Estimated by a model fitted to DFT

crystal, symmetry, system, functional, migration barrier [eV]
zircon-type HfSiO4, -, "niobium hopping between interstitial positions, triply positive", ML-r2SCAN meta-GGA, 0.63
rutile TiO2, -, "tungsten hopping between interstitial positions, doubly positive", estimated r2SCAN meta-GGA, 1.82
4H-SiC, -, "niobium hopping between interstitial positions, triply positive", ML-predicted HSE06 hybrid DFT, 2.67
TiSi2, Fddd, "O migration by the vacancy mechanism, C54, on Ti's site, paired with a vacancy of Ti", ML-predicted r2SCAN meta-GGA, 3.52
rhombohedral LaAlO3, -, "bromine hopping between interstitial positions, singly negative", ML-HSE06 hybrid DFT, 1.07
orthorhombic Si2N2O, -, "platinum hopping between interstitial positions, doubly positive", ML-HSE06 hybrid DFT, 0.84
bixbyite In2O3, -, "vacancy-assisted diffusion of substitutional gallium on indium sites, triply negative", surrogate r2SCAN meta-GGA, 2.12
Ge, Fd-3m, "Ag migration by the vacancy mechanism, diamond-cubic, on Ge's site, paired with a vacancy of Ge, charge +2", ML-r2SCAN meta-GGA, 1.02
ZrO2, P42/nmc, "Na migration by the interstitial mechanism, tetragonal, charge +1", surrogate HSE06 hybrid DFT, 1.48
rutile SnO2, -, "iron hopping between interstitial positions, net charge 0", ML-predicted r2SCAN meta-GGA, 0.42
θ-Al2O3, -, "vacancy-assisted diffusion of substitutional antimony on aluminum sites, singly negative", ML-predicted r2SCAN meta-GGA, 3.12
polar orthorhombic HfO2, -, "vacancy-assisted diffusion of substitutional iodine on oxygen sites, singly positive", ML-predicted HSE06 hybrid DFT, 3.17
Si, -, "titanium hopping between interstitial positions, doubly positive", ML-predicted HSE06 hybrid DFT, 1.57
rock salt TiC, -, vacancy-assisted diffusion of substitutional bismuth on carbon sites, ML-predicted r2SCAN meta-GGA, 5.62
InP, F-43m, "Ag migration by the vacancy mechanism, zinc-blende, on In's site, paired with a vacancy of In, charge -5", estimated HSE06 hybrid DFT, 1.69
rhombohedral YOF, -, "beryllium hopping between interstitial positions, doubly positive", ML-r2SCAN meta-GGA, 1.36